# Surrogate-model predictions for real and hypothetical materials (not simulated directly)

[an ML model of a learned potential] melt-quenched amorphous SrGaOxNy (Sr:Ga = 52:48, O:N = 66:34): density = 4.39 g/cc
[ML-HSE06 with spin–orbit coupling] In0.8125Al0.1875As/Zn0.125Mg0.875S0.0625Se0.9375 on InP(001) (remark: this method failed a lab check): conduction-band offset (second layer minus the first layer) = 0.84 eV